{"compound": "Bi₇O₂₄P₈Sb", "space_group": "P2₁2₁2₁, No. 19", "method": "ML-PBE0", "remark": "without LO-TO splitting", "highest-frequency Γ mode without LO–TO splitting [cm⁻¹]": 1199}
{"compound": "Cl₃O₆Pr₃U", "space_group": "P6₃/m, No. 176", "method": "ML-r²SCAN+D4", "remark": "4f levels left out", "predicted band gap E_g [eV]": 1.77}
{"compound": "YC", "space_group": "Cm", "method": "ML-DFT (r2SCAN)", "electron-phonon resistivity at 300 K [μΩ·cm]": 65}
{"compound": "AgClO₂Sr₂", "space_group": "R3̄m, No. 166", "method": "ML-DFT (r2SCAN)", "effective mass of holes [m₀]": 11.7}
{"compound": "CuRh2S4", "space_group": "Fd-3m", "system": "neutral S vacancy, S-rich", "method": "ML-DFT (r2SCAN)", "formation energy E_f [eV]": 2.14}
{"compound": "Cr", "space_group": "Im3̄m, No. 229", "system": "Mo at infinite dilution", "method": "ML-DFT (r2SCAN)", "dissolution energy from the elemental solute [eV]": 0.59}
{"compound": "Zr6ZnTe2", "space_group": "P-62m", "method": "ML-DFT (r2SCAN)", "heat of formation [eV per atom]": -0.59}
{"compound": "Bi₄Pd₂TaTe₅", "space_group": "Cmcm, No. 63", "system": "(170) surface plane", "method": "ML-r²SCAN+rVV10", "electron work function [eV]": 4.38}